Task: estimate the ML-r²SCAN and r²SCAN+rVV10 result for PdGe6F16 (space group C2/c, no. 15).
Answer: static permittivity 13.1

Q: What does ML-HSE06 on a learned potential's paths give for O diffusion via vacancies in Sr2PdSnO6 (space group P21/c, no. 14) (ion charge: -2, path: the easiest)?
A: The migration barrier is 1.09 eV.